Machine-learning estimates, not calculations

Pm-3m TbHg(110) on a R-3c LaCuO3(10-14) substrate; ML-r2SCAN+rVV10; work of separation W_sep: 4.6 J m⁻²
Co(0001)/Hf-terminated SrHfO3(010) (orthorhombic perovskite structure); ML-r2SCAN+rVV10 (remark: this method failed a lab check: a work of adhesion's change between two substrates); work of separation W_sep: 1.52 J m⁻²